Estimates, from a fitted model

Each compound, then its ML-estimated volume per atom [Å³]
Cs2TiBi2Se4S2 = 31.7
BaCu2P = 20.7
BaTb2MgO5 = 14.19
YbH3 = 9.41
ZnNa2SiS4 = 21.3
CsTlI2 = 45.3
Fe3Zn2P2H4NO14 = 10.18
H6C3SNO6 = 9.53
CuSn3As2Cl3 = 24.8
Ba2NbSO6 = 15.72
Ga4HgS7 = 21.9
YbBr6 = 34.7
NiAl4Fe9 = 12.35
Li2ZnSnTe4 = 30.4
Dy3TeSe7 = 24.5
VCu2PSe6 [C2/m] = 22.3
B4F2SSe [P-1] = 15.08
MgSe6O13 [R-3] = 13.96
RbHo2AsSe7 = 27.8
Rb2LiGdF6 = 15.89
Ba2Si3Ga3Se13F [Pnma] = 26.4
Mn9Pd11 [I4/m] = 14.98
Ta4AgCu3O12 = 11.50
CrB3Se = 10.25